ML-r2SCAN+rVV10 gives cubic RuSi (100) covered by hexagonal Os (10-10) (remark: this method failed a lab check) a W_sep of 4.90 J/m2. ML-r2SCAN+rVV10 predicts that Fm-3m Ir(110) on Fm-3m VN(100) (remark: this method failed a lab check) has a W_sep of 3.25 J/m2. ML-r2SCAN+rVV10 predicts that R-3m Ti5Al2C3(0001) on I4/m Ga2Te5(100) (remark: this method failed a lab check) has a W_sep of 2.84 J/m2. ML-r2SCAN+rVV10 gives cubic Sc2O3 (100) covered by orthorhombic TaB (010) (remark: this method failed a lab check) a W_sep of 2.19 J/m2. ML-r2SCAN+rVV10 predicts that cubic AlAs (110) covered by cubic CuI (110) (remark: this method failed a lab check) has a W_sep of 0.88 J/m2. ML-r2SCAN+rVV10 predicts that cubic CuI (110) covered by cubic NdB6 (111) (remark: this method failed a lab check) has a W_sep of 0.51 J/m2. ML-r2SCAN+rVV10 gives cubic PbSe (100) covered by cubic TaC (100) (remark: this method failed a lab check) a W_sep of 0.86 J/m2. ML-r2SCAN+rVV10 predicts that Fm-3m Pt(110) on P21/c Mg3P2O8(011) (remark: this method failed a lab check) has a W_sep of 0.69 J/m2. ML-r2SCAN+rVV10 predicts that 4H SiC (11-20) covered by monoclinic CuAl (001) (remark: this method failed a lab check) has a W_sep of 2.63 J/m2. ML-r2SCAN+rVV10 gives P4/nmm HfSiS(001) on P-62m SrP(10-10) (remark: this method failed a lab check) a W_sep of 0.89 J/m2. ML-r2SCAN+rVV10 predicts that cubic TaRuSb (110) covered by orthorhombic CuSbS2 (001) (remark: this method failed a lab check) has a W_sep of 1.71 J/m2. ML-r2SCAN+rVV10 gives rhombohedral LiCoO2 (10-14) covered by orthorhombic SrZrO3 (001) (remark: this method failed a lab check) a W_sep of 1.54 J/m2.